- (10-11) rhombohedral Mg1 O3 Re1 surface [R3c]: ML-r2SCAN IP 4.2 eV
- (10-10) trigonal Al3 Mg3 O14 Sb1 Si2 surface [P321], from the bulk band edges: ML-HSE06 IP 9.4 eV
- P6/mmm YGa2(11-20) on Pna21 ZnCl2(100): ML-r2SCAN+rVV10 with HSE06 band edges (remark: this method failed a lab check) ΦBn 1.6 eV
- (21-30) hexagonal Al1 B1 C1 surface [P63/mmc]: ML-r2SCAN workfunction 4.0 eV
- (10-10) trigonal Ac2 H2 S1 Se1 surface [P-3m1]: ML-r2SCAN+rVV10 E_surf 0.9 J/m2
- Zn3Ge2Se2 [I41/amd]: ML-r2SCAN+rVV10 shear modulus G 31 GPa
- monoclinic Co5 Ga20 Ir6 Rh4 [C2/m]: ML-r2SCAN K0 175 GPa
- V2CoGe [P21/m]: ML-r2SCAN+rVV10 shear modulus G 82 GPa
- monoclinic Cd1 O6 Pb1 Se1 W1 [P21]: an ML model of an optimally tuned hybrid with spin-orbit coupling predicted bandgap energy 4.3 eV
- In2NbO3 [P21]: ML-r2SCAN predicted bandgap energy 0.0 eV
- amorphous Ge23As24Se53: ML-r2SCAN+rVV10 (remark: a learned potential made the glass) ΔE_form -0.1 eV atom⁻¹
- tetragonal As1 Cu1 In2 S2 [I-4m2]: ML-r2SCAN hole mass 0.9 mₑ